Predictions of a model fitted to DFT:

When amorphous Se40Ge38Te19As3 is calculated with ML-r²SCAN+rVV10 (remark: a learned potential made the glass), the E_form is -0.09 eV atom⁻¹. We ran ML-r²SCAN+rVV10 on amorphous SiO2-Ga2O3-SrO (molar ratio 74.4:16.3:9.3) (remark: a learned potential made the glass) and found that its E_form is -2.73 eV atom⁻¹. When Ta81Mg19 glass is calculated with ML-DFT (r2SCAN) (remark: a learned potential made the glass), the E_form is 0.29 eV atom⁻¹. We ran ML-r²SCAN+rVV10 on amorphous BaO-ZrO2-HfO2 (molar ratio 49:27:24) (remark: a learned potential made the glass) and found that its E_form is -3.47 eV atom⁻¹.